# Learned estimates of DFT results for real and hypothetical materials (not simulated directly)

[ML-r2SCAN+rVV10 with HSE06 band edges] Pd(100)/1L-BiOI (remark: this method failed a lab check): n-type SBH = -0.24 eV